Machine-learning estimates, not calculations

With ML-HSE06, we obtain for Ta occupying one Ge site immediately neighbouring a single C atom replacing Ge in germanium a binding energy associated with C_Ge(0) + Ta_Ge(+1) + e⁻ → C_Ge–Ta_Ge(0) of 0.26 eV. Calculations on the first-neighbour pair formed by substitutional Nb on the Ge site and Nb occupying one Ge site in rutile GeO2 (space group P42/mnm) with ML-HSE06 yield an energy lowering upon pairing, Nb_Ge(+1) + Nb_Ge(+1) + e⁻ → Nb_Ge–Nb_Ge(+1) of -0.01 eV.